# Machine-learning estimates for materials that may not exist

[ML-DFT-HSE06] PtIn2Te5 (space group R-3m): predicted band-gap energy = 0.0 eV
[ML-r²SCAN+rVV10] Ir2GaAl (space group Fm-3m): shear modulus μ = 96 GPa
[ML-r²SCAN+rVV10] KCl(100)/RbHgF3(100) stack (remark: this method failed a lab check): interfacial work of separation = 0.8 J m⁻²
[ML-DFT-r2SCAN] Ir (space group Fm-3m), dilute solid solution of gallium: solution energy relative to the elemental solute = -0.5 eV